Estimates from a network trained on simulations for possibly hypothetical materials (not first-principles results):

film of NiTe2(0001) on CaWO4(112)
functional: ML-r²SCAN+rVV10
shortest distance across: 2.93 Å

film of PbBrF(001) on Ge(110)
functional: ML-r²SCAN+rVV10
shortest distance across: 2.95 Å

P63/mmc Sr(10-11) on P63/mmc BN(0001)
functional: ML-r²SCAN+rVV10
shortest distance across: 3.11 Å

film of Ca2SnO4(111) on MnF2(110)
functional: ML-r²SCAN+rVV10
shortest distance across: 2.03 Å

film of SrHfO3(010) on rhombohedral InSe(0001)
functional: ML-r²SCAN+rVV10
shortest distance across: 3.09 Å

P63mc CuI(10-10) on F-43m NdPdBi(110)
functional: ML-r²SCAN+rVV10
shortest distance across: 2.57 Å

film of TiN(100) on PbClF(001)
functional: ML-r²SCAN+rVV10
shortest distance across: 2.81 Å

film of ZnTe(110) on CdO(100)
functional: ML-r²SCAN+rVV10
shortest distance across: 1.98 Å